Estimates for ideal, clean interfaces

According to ML-estimated r2SCAN+rVV10, the Sr(001)/TaSi2(0001) interface (remark: this method has passed no lab check, and failed one on pairs that react) has a separation work of 1.9 J/m2.
According to ML-estimated r2SCAN+rVV10, TaRu(110)/YZn(110) has an ideal work of separation (W_sep) of 3.4 J/m2.
According to ML-estimated r2SCAN+rVV10, Fm-3m MgSe(100) on Pm-3m PbTiO3(110) has an ideal work of separation (W_sep) of 1 J/m2.
At the ML-estimated r2SCAN+rVV10 level, BaBiO3(001)/t-HfO2(101) shows an ideal work of separation (W_sep) of 1 J/m2.
At the ML-estimated r2SCAN+rVV10 level, Mo2N(101)/La2BiO2(101) shows an ideal work of separation (W_sep) of 2.6 J/m2.
According to ML-estimated r2SCAN+rVV10, R-3c LaCuO3(01-12) on I4/mcm Mo2B(001) has an ideal work of separation (W_sep) of 6.6 J/m2.
According to ML-estimated r2SCAN+rVV10, TiAl(101) on Ni2Si(101) (Co2Si structure) (remark: this method has passed no lab check, and failed one on pairs that react) has a separation work of 3.8 J/m2.
At the ML-estimated r2SCAN+rVV10 level, Ti6O(10-10)/CoSi(100) shows an ideal work of separation (W_sep) of 4 J/m2.